Estimates, from a fitted model

# ML-estimated formation enthalpy [eV/atom]; ML-estimated Hill shear modulus [GPa]; ML-estimated melting temperature [K]; ML-estimated bulk modulus [GPa]; ML-estimated mean atomic volume [Å³]
Mn₂SrI₄Br₂ | -1.3 7.9 816 17.8 35.1
Ga₃Si₃N₇ | -1.0 119 2011 201 10.99
Pd₃Ni | -0.04 59 1603 186 13.90
PbRb₂Br₆ | -1.3 6.1 733 12.8 34.8
NaH2F3 | -2.2 9.7 375 20.5 11.06
Nb₂FeBa₃O₉ | -3.0 70 1971 144 13.70
tetragonal Mn₆P [I4/mmm] | -0.26 76 1456 113 12.34
FeTbSe₃ | -1.2 29.3 1391 66 21.7
Pb9Ir2 | -0.03 18.9 773 53 26.5
Pd3Mo | -0.08 87 1708 213 14.58
Ag₁₁Sb₃ | 0.01 20.5 861 78 18.70
CoBi | 0.10 54 1178 107 18.64
K₃BN₂ | -0.59 12.5 971 33.8 19.65
Mg₃La₅ | -0.14 15.9 986 31.1 32.8
Na₆BaSe₄ | -1.4 16.4 1335 28.3 27.4
Ru₂Eu | -0.13 41.7 1633 134 18.38
Y2Sb | -1.0 39.6 2247 68 27.6
TlHS | -0.23 6.5 525 14.6 21.5
Sn₂CdF₆ | -2.3 13.5 666 23.4 16.83
S₀.₉₅Se₀.₀₅ | -0.02 6.2 359 10.1 25.8
PdNa₂F₆ | -2.2 17.2 786 32.6 12.99
NbPr₀.₀₂Te₁.₉₈ | -0.52 25.6 1549 44.6 26.3
SiAl | 0.00 47.2 956 83 18.38
Cr₃O₂ | -1.4 84 1929 168 10.56
RbB | 0.12 7.2 950 13.5 33.1
FeSb | -0.08 57 1295 84 17.70
Hf2Ir | -0.78 43.1 2241 153 19.42
Dy₄Na₃I₃O₁₈ | -2.0 52 1490 101 12.89
BiFeHfSeCl₇ | -1.4 10.3 753 20.1 26.4
SiAgSN | -0.52 27.2 1159 65 16.84
Al₂MgC₂O₆ | -2.5 56 1370 111 10.92
rhombohedral In₆As [R3̄m] | -0.06 12.3 434 40.3 27.1